compound	symmetry	method	refractive index at 589 nm (E ⊥ c)
SbF3	R-3c	ML-r²SCAN shifted to the HSE06 gap	1.7
tetragonal SrAg4SnTe4	No. 122	ML-r²SCAN shifted to the HSE06 gap	3.8
rhombohedral MgMnSnO4	No. 155	ML-r²SCAN+U shifted to the HSE06 gap	1.9
tetragonal AgGa5Te4S4	No. 111	ML-r²SCAN shifted to the HSE06 gap	3.0
Rb2SrBr2Cl2	I4/mmm	ML-r²SCAN shifted to the HSE06 gap+SOC	1.6
tetragonal Lu3NiBi3O11	No. 126	ML-r²SCAN+U shifted to the HSE06 gap	2.6
CaMgO2	R-3m	ML-r²SCAN shifted to the HSE06 gap	1.8
hexagonal Cs3Cr2H9	No. 194	ML-r²SCAN shifted to the HSE06 gap	1.7